According to ML-r2SCAN, quasi-harmonic to first order, CaNi$_2$CuZn$_2$ [No. 65] has a mean linear thermal expansion coefficient at room temperature from r2SCAN of 14 ppm/°C.

According to ML-r2SCAN, quasi-harmonic to first order, Zn$_2$GeO$_4$ [No. 58] has a mean linear thermal expansion coefficient at room temperature from r2SCAN of 10 ppm/°C.

At the ML-r2SCAN+rVV10, quasi-harmonic to first order level, Zr$_3$Ag$_4$In$_2$ [No. 64] shows a mean linear thermal expansion coefficient at room temperature from r2SCAN of 13 ppm/°C.

According to ML-DFT-r2SCAN, Mg$_2$Cu$_3$ [No. 64] has an orientation-averaged linear expansion coefficient α(300 K) of 17 ppm/°C.

According to ML-DFT-r2SCAN, CaTiGe$_3$O$_9$ [No. 12] has an orientation-averaged linear expansion coefficient α(300 K) of 6 ppm/°C.

At the ML-r2SCAN, quasi-harmonic to first order level, BeZn$_2$SiP$_2$Se$_2$ [No. 2] shows a mean linear thermal expansion coefficient at room temperature from r2SCAN of 7 ppm/°C.

According to ML-r2SCAN+rVV10, quasi-harmonic to first order, LiMg$_2$AgSb$_2$Se$_6$ [No. 2] has a mean linear thermal expansion coefficient at room temperature from r2SCAN of 17 ppm/°C.

At the ML-r2SCAN, quasi-harmonic to first order level, LaAlF$_6$ [No. 148] shows a mean linear thermal expansion coefficient at room temperature from r2SCAN of 18 ppm/°C.

According to ML-r2SCAN+U, ScWO$_4$ [No. 13] has an orientation-averaged linear expansion coefficient α(300 K) of 5 ppm/°C.

At the ML-r2SCAN, quasi-harmonic to first order level, ZrTaSn [No. 129] shows a mean linear thermal expansion coefficient at room temperature from r2SCAN of 7 ppm/°C.

At the ML-DFT-r2SCAN level, Ag$_7$Zn$_2$ [No. 123] shows an orientation-averaged linear expansion coefficient α(300 K) of 21 ppm/°C.

According to ML-DFT-r2SCAN, ordered Ga$_{0.5}$Al$_{0.5}$Sb [No. 160] has an orientation-averaged linear expansion coefficient α(300 K) of 6 ppm/°C.

According to ML-DFT-r2SCAN, GaBN$_2$ [No. 122] has an orientation-averaged linear expansion coefficient α(300 K) of 3 ppm/°C.

According to ML-r2SCAN, quasi-harmonic to first order, Hf$_5$ZrN$_6$ [No. 220] has a mean linear thermal expansion coefficient at room temperature from r2SCAN of 7 ppm/°C.

According to ML-r2SCAN, quasi-harmonic to first order, A15 Ti$_3$Sb has a mean linear thermal expansion coefficient at room temperature from r2SCAN of 10 ppm/°C.

According to ML-r2SCAN, quasi-harmonic to first order, A15 Cr$_3$Ir has a mean linear thermal expansion coefficient at room temperature from r2SCAN of 10 ppm/°C.

According to ML-DFT-r2SCAN, ZnIn$_2$S$_4$ [No. 227] has an orientation-averaged linear expansion coefficient α(300 K) of 9 ppm/°C.

At the ML-r2SCAN, quasi-harmonic to first order level, Li$_4$ScSbO$_6$ [No. 35] shows a mean linear thermal expansion coefficient at room temperature from r2SCAN of 17 ppm/°C.

At the ML-r2SCAN, quasi-harmonic to first order level, SrCaLa2O2F6 [R3m] shows a mean linear thermal expansion coefficient at room temperature from r2SCAN of 17 ppm/°C.

According to ML-r2SCAN, quasi-harmonic to first order, Zr$_2$Ni$_2$Ag$_5$ [No. 12] has a mean linear thermal expansion coefficient at room temperature from r2SCAN of 14 ppm/°C.

According to ML-DFT-r2SCAN, CaAuIn$_2$ [No. 63] has an orientation-averaged linear expansion coefficient α(300 K) of 18 ppm/°C.

At the ML-r2SCAN+rVV10, quasi-harmonic to first order level, YTe [No. 225] shows a mean linear thermal expansion coefficient at room temperature from r2SCAN of 14 ppm/°C.

At the ML-r2SCAN+U level, TiTaO4 [I41md] shows an orientation-averaged linear expansion coefficient α(300 K) of 4 ppm/°C.

According to ML-DFT-r2SCAN, YMn2B2 [I4/mmm, no. 139] has an orientation-averaged linear expansion coefficient α(300 K) of 9 ppm/°C.

According to ML-r2SCAN, quasi-harmonic to first order, half-Heusler TiFeTe has a mean linear thermal expansion coefficient at room temperature from r2SCAN of 8 ppm/°C.

According to ML-DFT-r2SCAN, Sc3Co7Si3B3 [Cmmm] has an orientation-averaged linear expansion coefficient α(300 K) of 8 ppm/°C.

At the ML-r2SCAN, quasi-harmonic to first order level, ScTi$_2$Mn [No. 63] shows a mean linear thermal expansion coefficient at room temperature from r2SCAN of 10 ppm/°C.

At the ML-DFT-r2SCAN level, Al$_6$In$_9$Ga$_3$Co$_{40}$ [No. 166] shows an orientation-averaged linear expansion coefficient α(300 K) of 13 ppm/°C.

At the ML-DFT-r2SCAN level, Ni4Ge3Si [P21/m] shows an orientation-averaged linear expansion coefficient α(300 K) of 11 ppm/°C.

According to ML-r2SCAN, quasi-harmonic to first order, La$_2$WS$_6$ [No. 13] has a mean linear thermal expansion coefficient at room temperature from r2SCAN of 13 ppm/°C.

According to ML-r2SCAN, quasi-harmonic to first order, Sr$_3$MgSn$_3$ [No. 59] has a mean linear thermal expansion coefficient at room temperature from r2SCAN of 16 ppm/°C.

At the ML-r2SCAN+rVV10 level, Ga$_4$BiTe$_3$ [No. 215] shows an orientation-averaged linear expansion coefficient α(300 K) of 10 ppm/°C.